# ML estimates for materials that may not exist

crystal & functional & remark & electron barrier [eV] \\
\hline
TiCu on AlGaN2(000-1) & ML-r2SCAN with HSE06 band edges & this method failed a lab check & 1.27 \\
Be4B on F-terminated diamond(111) & ML-r2SCAN with HSE06 band edges & this method failed a lab check & 0.52 \\
NiSi on AlGaN2(000-1) & ML-r2SCAN with HSE06 band edges & this method failed a lab check & 1.17 \\
PtIn2 on Si(110), with segregated Te & ML-r2SCAN with HSE06 band edges & this method failed a lab check & 0.47 \\
Ca on ZnO(10-10) & ML-r2SCAN with HSE06 band edges & this method failed a lab check & -0.21 \\
SnP3 on In2AsP(001) & ML-r2SCAN with HSE06 band edges & this method failed a lab check & -0.11 \\
OsO2 on InP(001) & ML-r2SCAN with HSE06 band edges & this method failed a lab check & 0.33 \\
SrVO3 on 4H-SiC(0001) & ML-r2SCAN with HSE06 band edges & this method failed a lab check & 1.33 \\
Ta5B6 on diamond(001) & ML-r2SCAN with HSE06 band edges & this method failed a lab check & 4.32 \\
ZrGe on diamond(110) & ML-r2SCAN with HSE06 band edges & this method failed a lab check & 4.25 \\
PdSb2 on BAs(001) & ML-r2SCAN with HSE06 band edges & this method failed a lab check & 1.35 \\
ZrGa on AlN(000-1) & ML-r2SCAN with HSE06 band edges & this method failed a lab check & 2.73 \\